Machine-learning estimates for real and hypothetical materials.

[ML-r2SCAN] tetragonal silver gallium oxide AgGaO2 (space group I-42d, #122): Frohlich constant for electrons = 1.01
[ML-r2SCAN] rhombohedral strontium tin sulfide Sr3SnS4 (space group R3m, #160), 300 K: constant-volume volumetric heat capacity ρc_v = 1.45 MJ/(m³ K)
[ML-r²SCAN+rVV10 and r²SCAN] orthorhombic K4Np4AgAu3S12 (space group Cmcm, #63): mean energy of the longitudinal polar phonons = 24.1 meV
[ML-r2SCAN] Nb6ZnSn (space group Cm): P-wave velocity VP = 5.21 km s⁻¹
[ML-r²SCAN+rVV10 shifted to the HSE06 gap] Cs3KBaH6 (space group P-1): Abbe value = 15.4
[ML-r2SCAN] orthorhombic Sb4N2Br3 (space group Pnma, #62): interband contribution to ε2 at 2 eV = 4.04
[ML-r2SCAN] tetragonal lutetium platinum oxide Lu4Pt2O (space group I4/mmm, #139): average volume per atom = 19.7 Å^3/atom
[ML-r2SCAN] hexagonal Tb3AgGeS7 (space group P6_3, #173): absolute hydrostatic piezoelectric constant dh = 8.28 pC/N
[ML-r2SCAN] orthorhombic intermetallic Ca2In3Sn6 (space group Cmcm, #63): estimated electronic band gap Eg with SOC included = 0.00 eV
[ML-r2SCAN] tetragonal Ba3LaAgSO4 (space group P4/nmm, #129): largest phonon band gap = 26 1/cm
[ML-r²SCAN+U] monoclinic manganese chromium oxide Mn15CrO32 (space group C2/m, #12): gap to the next-higher conduction band in the same spin channel = 0.75 eV
[ML-r2SCAN] NiIr3 (space group Pmm2): electronic DOS at the Fermi energy = 0.99 per eV per atom
[ML-r2SCAN] monoclinic SrMgSiS4 (space group P2_1/m, #11): r2SCAN gap without SOC = 3.17 eV
[ML-r2SCAN] rhombohedral Rb2Sr2(CO3)3 (space group R3, #146): polaron-renormalized electron effective mass = 1.61 m0
[ML-r2SCAN] tetragonal intermetallic Sc2NbPt9 (space group P4/mmm, #123): CIE 1976 lightness = 81.9
[ML-r²SCAN+rVV10 shifted to the HSE06 gap] monoclinic strontium bismuth manganese iodide Sr4BiMnI2 (space group P2/m, #10): direct-transition absorption onset at α = 10 × 10⁴ cm⁻¹ = 1.52 eV